Machine-learning estimates for materials that may not exist (not first-principles results):

crystal; symmetry; case; functional; remark; result
USi2C; Pmma, #51; -; ML-DFT (r2SCAN); -; bare plasma frequency ωpl 2.58 eV
Fe3Ga on CdZnTe2(001); -; -; ML-DFT (r2SCAN); -; interfacial energy σ 2.01 J m⁻²
Hg0.625Cd0.375S0.125Te0.875/InSb on CdS0.1875Te0.8125(110); -; -; ML-HSE06 + spin-orbit coupling; this method failed a lab check; ΔEv (first layer relative to the second layer) -0.48 eV
DyAl3C3; Pbca, #61; (010)-oriented surface; ML-r2SCAN+rVV10; 4f levels left out; valence band maximum below the vacuum level 4.00 eV
Ag5Nb8O24; P1, #1; -; ML-DFT (r2SCAN); -; shear modulus μ 61 GPa
non-crystalline gallium-aluminum-tellurium (30 at.% Ga, 3 at.% Al and 67 at.% Te); -; -; ML-r2SCAN+D3; a learned potential made the glass; estimated bandgap without tail states 1.15 eV
Os3Ge4Ga3; Im-3m, #229; (211)-oriented surface; ML-RPBE; -; adsorption energy of atomic nitrogen at the GGA-RPBE level 0.05 eV
In0.125Ga0.875As/In0.25Ga0.75P heterojunction, strained to GaAs (110); -; -; ML-HSE06 + spin-orbit coupling; this method failed a lab check; ΔEc (second layer relative to the first layer) 0.33 eV
Ta2Mo4Cl24O3; C2/m; -; ML-r2SCAN+U; -; static k value 5.93
LaO2; C2/m, #12; -; ML-r2SCAN and HSE06; -; ion-clamped dielectric constant 3.80
Ca2Co2CuOs3PbO18; C2, #5; -; ML-DFT (r2SCAN); -; mh* 9.6 mₑ
non-crystalline germanium-silicon-antimony-tellurium (17 at.% Ge, 29 at.% Si, 37 at.% Sb and 17 at.% Te); -; -; ML-DFT (r2SCAN); a learned potential made the glass; static relative permittivity εr 25.6
BeGaSiP3; P3_1, #144; Si-site La; an ML model of the study of a defect (r2SCAN, against HSE06's band edges); further charges may be stable; ΔHf of the defect at EF = E_VBM + Eg/2 in its most favorable growth limit 3.29 eV
TiGa2Al; I-42m; (001) surface; ML-RPBE; -; adsorption energy of atomic nitrogen at the GGA-RPBE level -0.86 eV
La3Pd2Ni3; Cmcm, #63; -; ML-DFT (r2SCAN); -; formation energy from the elements -0.47 eV/atom
non-crystalline Hf17Ge7.7Ta7.4O67.9; -; -; ML-DFT (r2SCAN); a learned potential made the glass; static relative permittivity εr 15.2